# Approximate values from a learned model for possibly hypothetical materials (not first-principles results)

ML-r2SCAN, quasi-harmonic to first order run on trigonal Rh7Sr8Ga9 [P-3m1, #164] finished: r²SCAN orientation-averaged coefficient of linear thermal expansion at 300 K = 14.0 ×10⁻⁶ K⁻¹
ML-r2SCAN, quasi-harmonic to first order run on orthorhombic BiPtO4 [Fdd2, #43] finished: r²SCAN orientation-averaged coefficient of linear thermal expansion at 300 K = 6.7 ×10⁻⁶ K⁻¹
ML-r2SCAN, quasi-harmonic to first order run on MnP-type cobalt arsenide finished: r²SCAN orientation-averaged coefficient of linear thermal expansion at 300 K = 11.9 ×10⁻⁶ K⁻¹
ML-r2SCAN+U run on rhombohedral MnPtF6 [R-3, #148] finished: α_V/3 at 300 K = 18.9 ×10⁻⁶ K⁻¹